Estimates for ideal, clean interfaces

1. SiC(11−20) (4H structure)/Ti(0001) interface: ML-r2SCAN+rVV10 (remark: this method failed its lab check) interfacial cleavage energy 4.44 J/m2